These calculated values have been blurred a little, so none is exact.

The approximate DFT (r2SCAN) prediction for the segregation energy relative to bulk silicon of Pb_Ge or Pb_Si at the Si0.5Ge0.5/Si(110) interface (1.19×10¹⁴ cm⁻²) (remark: the alloy is an ordered stand-in) is -0.1 eV.
Applied to a substitutional Bi atom paired with a substitutional Al atom in Si, approximate DFT (r2SCAN) gives the binding energy (energy cost of separating the pair) for Al_{Si}′ + Bi_{Si}^• ⇌ (Al_{Si}–Bi_{Si})^× as about 0.7 eV.
If approximate hybrid DFT (HSE06) is used for Al-site Si paired with Al-site Mg in α-Al2O3 (#167), the resulting metastable (0/−) defect level below the bottom of the conduction band is 0.7 eV.
System: silicon contacted by amorphous Ti0.50Si0.50 (sample 22) with B in place of Si at site 2 of plane 3 (4 neighboring Si atoms); functional: approximate HSE06 (VASP, unrelaxed, k points: 2); shift in the Schottky barrier for electrons: 0.69 eV.
At the approximate DFT (r2SCAN) level, the acceptor ionization energy (0/−) for Hf-site Zr paired with Hf-site Al in monoclinic HfO2 is 0.23 eV.
The short answer is that the approximate r2SCAN+rVV10 with HSE06 band edges conduction band offset (AlAs relative to Nb2O5) for AlAs(110) (F-43m)/Nb2O5(100) (C2/c) is 0.46 eV.
In the case of a crystalline Re3Ti gate on a-ZrO2, with 4.5 interfacial O atoms per nm² (remark: a learned potential made the glass), the unrelaxed interfacial separation energy per unit area from approximate DFT (r2SCAN) is about 3.49 J/m².
Q: What is the approximate r2SCAN with HSE06 band edges E_c − E_F at the interface for the Mo3Os/diamond(111) contact (remark: this method failed its lab check)? A: 3.64 eV.
Approximate r2SCAN (VASP, relaxed) predicts the E_seg relative to the bulk for substitutional Sn on Si site 4 (1 Ti and 4 Si neighbors) in layer 2 of the a-Ti0.50Si0.50/Si interface (sample 15) to be about -0.26 eV.
The approximate PBE0 (6+/4+) defect level above the top of the valence band for O-site S paired with O-site C in m-HfO2 (remark: C_O–S_O(+6) may not be converged; C_O–S_O(+4) may not be converged; a level of C_O–S_O may be missing) is about 2.19 eV.
The entry for Si-site Sn paired with O-site F in alpha-quartz SiO2 (#154) (remark: the host may rearrange around F_O(0)) records the approximate hybrid DFT (HSE06) binding energy (energy cost of separating the pair) for neutral defects as about 2.22 eV.
